About these data: all values are estimated by a machine-learned model of the named method and are neither calculated nor measured. Some random noise has been added.

In the case of germanium with Zn on a host lattice site sitting right next to Mn on a host lattice site, the pair binding energy (neutral charge states, negative if unbound) from ML-predicted HSE06 is 0.0 eV.
For the pairing energy (isolated neutral defects minus neutral pair, positive if bound) of substitutional Be on the Si site paired with substitutional Zr at nearest-neighbour distance in silicon, ML-predicted HSE06 yields about 1.7 eV.
The binding energy obtained with ML-predicted HSE06 for a complex of a substitutional Mo atom and the Ru interstitial at nearest-neighbour separation in Ge (remark: all defects neutral) is 1.75 eV.
The short answer is that the ML-predicted HSE06 defect-pair binding energy for one Ag atom in an interstitial position with a substitutional Cd atom as its nearest neighbour in Si (Fd-3m) (remark: all defects neutral) is about 1.8 eV.
The ML-predicted HSE06 prediction for the pair binding strength (energy by which the neutral pair lies below its separate neutral constituents) of an interstitial Fe atom immediately neighbouring H occupying one Ge site in germanium is about 3.43 eV.
Within ML-predicted HSE06, the neutral binding energy (referenced to the two isolated neutral defects, positive if pairing is favoured) for SiGe, ordered as zinc blende (the real alloy is random) with Sc occupying one Ge site sitting right next to substitutional Ni on the Ge site comes to 1.2 eV.
In ML-predicted HSE06, the interstitial-to-cluster binding energy associated with Si (Fd-3m) containing Li at an interstitial site attached to the vacancy-centred Bi4V cluster (remark: all defects neutral) is 0.8 eV.
At the ML-predicted HSE06 level, the neutral-interstitial binding energy for silicon containing interstitial Fe attached to the In4V cluster is 1.6 eV.
If ML-predicted HSE06 is used for a defect pair in germanium with a single Hf interstitial next to one F atom in an interstitial position, the resulting pairing energy (isolated neutral defects minus neutral pair, positive if bound) is 1.80 eV.
Based on ML-predicted HSE06, the attachment energy (one extra neutral interstitial joining a neutral cluster, positive if bound) for an interstitial Nb atom held at the dopant-decorated vacancy Te2V in Si (Fd-3m) is estimated at about 2.2 eV.
For an extra Mn atom between lattice sites trapped by a dopant-vacancy complex of composition NV in Si (remark: all defects neutral), the ML-predicted HSE06 binding energy of the added interstitial is 2.9 eV.
